Output of a DFT surrogate for real and hypothetical materials (not simulated directly):

crystal & symmetry & method & result \\
\hline
Ca2GaPN4 & I-4 & ML-r²SCAN & effective mass of holes 1.32 mₑ \\
YIn₂AlS₆ & C2/c, No. 15 & ML-r2SCAN+rVV10 & effective mass of holes 1.38 mₑ \\
Sr₄Nb₂O₉ & P6₃/m, No. 176 & ML-r²SCAN & effective mass of holes 7.7 mₑ \\
CsYGeS₄ & P2₁, No. 4 & ML-r2SCAN+rVV10 & effective mass of holes 1.29 mₑ \\
La₄N₂Te₃ & Pnma, No. 62 & ML-r2SCAN+rVV10 & effective mass of holes 0.81 mₑ \\
LiAlP₄O₁₂ & Pbcn, No. 60 & ML-r²SCAN & effective mass of holes 9.3 mₑ \\
CdNi₇N₁₆O₁₆F₃₂ & Pnnm, No. 58 & ML-r2SCAN+rVV10 & effective mass of holes 8.4 mₑ \\
KTlPdO3 & C2/m & ML-r²SCAN & effective mass of holes 2.89 mₑ \\
Hf3TiZn2Hg2O12 & Amm2 & ML-r²SCAN & effective mass of holes 2.50 mₑ \\
Sr₃GeO₄ & Pmn2₁, No. 31 & ML-r²SCAN & effective mass of holes 1.41 mₑ \\
K4RbCuO2Se & P4/mmm & ML-r2SCAN+rVV10 & effective mass of holes 5.0 mₑ \\
RaUSnO₆ & P3̄1c, No. 163 & ML-r²SCAN & effective mass of holes 2.73 mₑ \\
YAl₃(BO₃)₄ & R32, No. 155 & ML-r2SCAN+rVV10, averaged at 300 K & ⟨m_h*⟩ 7.9 mₑ \\
TlOs(PO₄)₂ & P3̄, No. 147 & ML-r²SCAN & effective mass of holes 5.4 mₑ \\
K2BaZr3S8 & R3m & ML-r2SCAN+rVV10 & effective mass of holes 1.05 mₑ \\
K3Cu6Sn3As3Se17 & I-42m & ML-r2SCAN+rVV10 & effective mass of holes 1.72 mₑ \\